Estimates for ideal, clean interfaces

Crystal	Functional	Remark	Work of separation [J/m²]
YMg(100) [Pm-3m] grown on Y3Ge4(001) [Cmcm]	ML-r2SCAN+rVV10	-	2.57
R-3m RbErO2(10-14) on Pnma YF3(101)	ML-r2SCAN+rVV10	-	0.9
BaTiO3(110) [P4mm] grown on YSF(10-10) [P63/mmc]	ML-r2SCAN+rVV10	-	1.17
I41md NbP(001) on Pm-3m ScRh3(110)	ML-r2SCAN+rVV10	-	4.78
Hf3Al3C5(0001) [P63/mmc] grown on Si(111) [Fd-3m]	ML-r2SCAN+rVV10	this method failed a lab check: work of separation	3.01
Si(111) [Fd-3m] grown on BaMg2As2(0001) [P-3m1]	ML-r2SCAN+rVV10	-	1.41
CaZrO3(010) [Pnma] grown on SiSe2(110) [Ibam]	ML-r2SCAN+rVV10	-	0.41
Ni3C(10-14) [R-3c] grown on Pb2ZrTiO6(100) [I4mm] [perovskite (110)]	ML-r2SCAN+rVV10	this method failed a lab check: work of separation	2.02
Ni(111) [Fm-3m] grown on CuGaS2(110) [I-42d]	ML-r2SCAN+rVV10	this method failed a lab check: work of separation	1.93
Ti(0001) in contact with NbB(111) (CrB structure)	ML-r2SCAN+rVV10	this method has passed no lab check, and failed one on pairs that react	4.93
P63/mmc Be(0001) on Fd-3m YPt2(111)	ML-r2SCAN+rVV10	-	3.73
BaAg2(011) [Imma] grown on Ti5Si4(100) [P41212]	ML-r2SCAN+rVV10	-	1.68
Fm-3m CdF2(110) on Pnma YAlO3(001)	ML-r2SCAN+rVV10	-	1.76
NiAl(110) in contact with HfO2(110) (polar orthorhombic hafnia structure)	ML-r2SCAN+rVV10	this method failed a lab check: a work of adhesion's change between two substrates	1.74
Pnma PdGe(101) on Fm-3m Mg2Sn(111)	ML-r2SCAN+rVV10	this method failed a lab check: work of separation	1.6
Al(111) [Fm-3m] grown on LuS(100) [Fm-3m]	ML-r2SCAN+rVV10	-	1.3
Pm-3m MgAg(110) on P63/mmc Co(10-10)	ML-r2SCAN+rVV10	-	2.66
NiSi(001) [Pnma] grown on Ba4As2O(001) [I4/mmm]	ML-r2SCAN+rVV10	this method failed a lab check: work of separation	1.57
P63/mmc Mg(10-11) on Cmc21 K2Se3(110)	ML-r2SCAN+rVV10	this method failed a lab check: work of separation	1.47
Pm-3m LaPb3(111) on R-3 CaSnF6(01-12)	ML-r2SCAN+rVV10	this method failed a lab check: work of separation	0.59
LaRh2(111) [Fd-3m] grown on PdCoO2(0001) [R-3m]	ML-r2SCAN+rVV10	-	4.16
R-3m Bi(01-12) on I41/a CaMoO4(101)	ML-r2SCAN+rVV10	this method failed a lab check: work of separation	0.34
P6/mmm AlB2(10-11) on P63/mmc Ti2GaN(0001)	ML-r2SCAN+rVV10	-	4.72
Pd(110) [Fm-3m] grown on Mo2N(001) [I41/amd]	ML-r2SCAN+rVV10	-	3.53
P63/mmc Re(0001) on Pcca BiGaO3(010)	ML-r2SCAN+rVV10	this method failed a lab check: work of separation	0.79
TiAlN2(001) [P4/mmm] [rock salt (100)] grown on CaCrO4(101) [I41/amd]	ML-r2SCAN+rVV10	this method failed a lab check: work of separation	2.5
YSi(001) [Cmcm] grown on Pt2Ge3(100) [Pnma]	ML-r2SCAN+rVV10	-	2.8
CdSiAs2(101) [I-42d] grown on Zn2SnO4(001) [Imma] [spinel (100)]	ML-r2SCAN+rVV10	-	0.85
P63/mmc Ti(0001) on Pbam Ca2SnO4(010)	ML-r2SCAN+rVV10	this method failed a lab check: work of separation	4.7
Cu2GeS3(010) [Cc] grown on Bi2Sn2O7(110) [Fd-3m]	ML-r2SCAN+rVV10	-	0.77
FeSi(100) [P213] grown on Ca4Al6O13(100) [I-43m]	ML-r2SCAN+rVV10	-	1.4
PdSb2(100) [Pa-3] grown on PtGe2(110) [Pnnm]	ML-r2SCAN+rVV10	-	1.13